Surrogate-model predictions

α-quartz SiO2, Hf_Si-S_O complex / ML-predicted HSE06 / stabilization energy of the pair in Hf_Si(0) + S_O(+2) + 2 h⁺ → Hf_Si–S_O(+4): 2.55 eV
4H-SiC (space group P63mc), Se on Si's site next to a vacancy of C / surrogate HSE06 (remark: shallow levels aren't counted) / energy of the +2/+1 transition above the valence band top: 1.2 eV
ZrO2 (space group P42/nmc), Pd migration by the interstitial mechanism, tetragonal, charge +1 / ML-estimated r2SCAN / rate-limiting migration barrier: 1.69 eV
germanium, 0 state of interstitial Cu / ML-estimated r2SCAN / migration barrier: 0.13 eV
zinc-blende AlAs, interstitial N atoms in the +1 charge state / surrogate r2SCAN / migration enthalpy: 1.61 eV
diamond, extra, interstitial Be atom next to an extra, interstitial Cl atom / ML-estimated HSE06 (remark: shallow levels aren't counted) / +2/+1 ionization level above the VBM: 0.78 eV
rutile GeO2, Zn_Ge substitutional defect as a nearest neighbour of interstitial C / surrogate HSE06 / binding energy in the neutral charge state: 5.75 eV
θ-Al2O3, vacant aluminum site beside a vacant aluminum site / surrogate HSE06 (remark: shallow levels aren't counted) / +2/+1 charge-state transition energy above the VBM: 0.39 eV